Machine-learning estimates for known or invented materials (not simulated directly):

compound, symmetry, method, refractive index
Li4Mg(NH2)6, P-4m2, ML-r2SCAN, 1.613